Surrogate-model predictions

Q: What does surrogate r2SCAN+rVV10 give for NbAu₂(112̄0)/ScAlN₂(010) [wurtzite (10-10)] (remark: this method failed a lab check: work of separation)?
A: The work of separation is 2.38 J/m².

Task: estimate the surrogate r2SCAN+rVV10 result for Pnma HfSi(210) on Pm-3m AuZn(100).
Answer: work of separation 2.25 J/m²

Task: estimate the surrogate r2SCAN+rVV10 result for NdMg₂(111)/TbMg(110).
Answer: work of separation 1.55 J/m²

Task: estimate the surrogate r2SCAN+rVV10 result for Mo(110)/cubic ZrO₂(110) (remark: this method failed a lab check: work of separation).
Answer: work of separation 2 J/m²

Task: estimate the surrogate r2SCAN+rVV10 result for P63mc CdS(11-20) on I4/mmm Na2HgO2(110).
Answer: work of separation 0.46 J/m²

Task: estimate the surrogate r2SCAN+rVV10 result for Cu₂CdSiS₄(010)/AgCu₂PS₄(010).
Answer: work of separation 0.76 J/m²

Q: What does surrogate r2SCAN+rVV10 give for Cu₂SnTe₃(121)/Cu₂GeTe₃(121)?
A: The work of separation is 1.08 J/m².

Q: What does surrogate r2SCAN+rVV10 give for Cmcm AgCuS(010) on P4/nmm LaSF(001)?
A: The work of separation is 0.67 J/m².

Task: estimate the surrogate r2SCAN+rVV10 result for ThN(110)/cubic LaAlO₃(110) (remark: this method failed a lab check: work of separation).
Answer: work of separation 2.61 J/m²

Task: estimate the surrogate r2SCAN+rVV10 result for ScGe(111)/Nd(0001).
Answer: work of separation 2.05 J/m²

Task: estimate the surrogate r2SCAN+rVV10 result for TiB(001)/Ti₂AlN(0001).
Answer: work of separation 4.94 J/m²

Task: estimate the surrogate r2SCAN+rVV10 result for InAs(111)A/wurtzite CuI(0001)B.
Answer: work of separation 1.01 J/m²